Machine-learning estimates, not calculations

crystal & symmetry & case & theory & remark & result \\
\hline
h-BN & P63/mmc & Al on B's site next to Cl on N's site & estimated HSE06 & shallow levels aren't counted & donor level (+1/0) above Ev 3.54 eV \\
wurtzite GaN & P63mc & La on Ga's site next to Ta on Ga's site & ML-estimated HSE06 & shallow levels aren't counted & donor level (+1/0) above Ev 2.97 eV \\
bixbyite yttrium oxide & - & F on the O site adjacent to Te on the O site & ML-predicted HSE06 & shallow levels aren't counted & transition level (+5/+3) above Ev 0.43 eV \\
magnesium oxide & Fm-3m, cubic & Na on the Mg site adjacent to Sn on the Mg site & ML-estimated HSE06 & shallow levels aren't counted & transition level (+1/−1) above Ev 4.94 eV \\
Si2N2O & Cmc21 & Ca on Si's site next to interstitial H & surrogate HSE06 & shallow levels aren't counted & acceptor level (0/−1) above Ev 1.51 eV \\
β-Ga2O3 & C2/m & Be on Ga's site next to interstitial vanadium (V, which isn't a vacancy) & estimated HSE06 & shallow levels aren't counted & double donor level (+2/+1) above Ev 2.63 eV \\
wurtzite aluminum nitride & P63mc, hexagonal & Te on the N site adjacent to a Co interstitial & ML-predicted HSE06 & shallow levels aren't counted & acceptor level (0/−1) above Ev 5.58 eV \\
alpha-alumina & - & Te on the O site adjacent to interstitial O & ML-predicted HSE06 & shallow levels aren't counted & donor level (+1/0) above Ev 2.49 eV \\
rhombohedral lanthanum aluminate & R-3c, rhombohedral & Si on the Al site adjacent to a Mn interstitial & ML-HSE06 & shallow levels aren't counted & transition level (+5/+4) above Ev 0.86 eV \\
3C-SiC & F-43m & Sb on Si's site next to Zn on Si's site & estimated HSE06 & shallow levels aren't counted & donor level (+1/0) above Ev 0.04 eV \\
quartz (silica) & P3221, trigonal & K interstitial adjacent to a Li interstitial & ML-predicted HSE06 & shallow levels aren't counted & transition level (+2/0) above Ev 5.03 eV \\
cubic indium oxide & - & C interstitial adjacent to a H interstitial & ML-HSE06 & shallow levels aren't counted & transition level (+3/+1) above Ev 1.82 eV \\
HfZrO4 & Pc & vacancy of Hf next to interstitial Li, an ordered alloy & ML-estimated HSE06 & shallow levels aren't counted & transition level (−1/−3) above Ev 1.68 eV \\
zinc-blende aluminum arsenide & F-43m, cubic & Ba on the Al site adjacent to Be on the Al site & ML-HSE06 & shallow levels aren't counted & acceptor level (0/−1) above Ev 0.76 eV \\
InGaZnO4 & P2/m & Fe on Ga's site next to Mg on In's site, an ordered alloy & ML-predicted HSE06 & shallow levels aren't counted & donor level (+1/0) above Ev 0.31 eV \\
zinc-blende gallium phosphide & - & As on the Ga site adjacent to Na on the Ga site & ML-HSE06 & shallow levels aren't counted & donor level (+1/0) above Ev 0.05 eV \\
diamond cubic silicon & Fd-3m, cubic & substitutional Ag dopant adjacent to a substitutional Ga dopant & surrogate HSE06 & shallow levels aren't counted & acceptor level (0/−1) above Ev 0.66 eV \\
baddeleyite (zirconia) & - & Ti on the Zr site adjacent to a N interstitial & estimated HSE06 & shallow levels aren't counted & triple donor level (+3/+2) above Ev 1.41 eV \\
hafnium oxide & Pca21, orthorhombic & Al on the Hf site adjacent to Sn on the Hf site & ML-predicted HSE06 & shallow levels aren't counted & double donor level (+2/+1) above Ev 0.38 eV \\
diamond (carbon) & - & substitutional Al dopant adjacent to a substitutional Ga dopant & ML-predicted HSE06 & shallow levels aren't counted & double acceptor level (−1/−2) above Ev 4.55 eV \\
cuprous oxide & Pn-3m, cubic & S on the O site adjacent to a C interstitial & surrogate HSE06 & shallow levels aren't counted & donor level (+1/0) above Ev 0.74 eV \\
zinc-blende InP & F-43m & Sc on In's site next to interstitial Fe & ML-estimated HSE06 & shallow levels aren't counted & donor level (+1/0) above Ev 1.01 eV \\
2H-tungsten disulfide & - & Ag on the W site adjacent to As on the W site & ML-HSE06 & shallow levels aren't counted & acceptor level (0/−1) above Ev 0.25 eV \\
tetragonal strontium titanate & - & F interstitial adjacent to a F interstitial & ML-HSE06 & shallow levels aren't counted & transition level (0/−2) above Ev 1.04 eV \\
zinc-blende SiGe & - & Sn on the Si site adjacent to a Si vacancy defect, an ordered alloy & ML-estimated HSE06 & shallow levels aren't counted & acceptor level (0/−1) above Ev 0.43 eV \\
diamond-cubic germanium & Fd-3m, cubic & Cl interstitial adjacent to a Cl interstitial & ML-estimated HSE06 & shallow levels aren't counted & transition level (+2/0) above Ev 0.37 eV \\
hexagonal lanthanum oxide & - & C on the La site adjacent to a F interstitial & ML-HSE06 & shallow levels aren't counted & donor level (+1/0) above Ev 0.91 eV \\
C-type scandium oxide & - & N on the O site adjacent to a Co interstitial & ML-estimated HSE06 & shallow levels aren't counted & transition level (+7/+6) above Ev 0.26 eV \\
β-Si3N4 & P63/m & C on Si's site next to interstitial K & ML-estimated HSE06 & shallow levels aren't counted & acceptor level (0/−1) above Ev 3.37 eV \\